tetragonal AlSr3O4F (#140) by ML-r2SCAN+U and HSE06 → total IR intensity 4758 km/mol
Cs2SeO4 (Pnma) by ML-r2SCAN → total IR intensity 2040 km/mol
monoclinic In5TlS8 (#8) by ML-r2SCAN+rVV10 and r2SCAN → total IR intensity 5555 km/mol
tetragonal PdRb2H4 (#136) by ML-r2SCAN → total IR intensity 3747 km/mol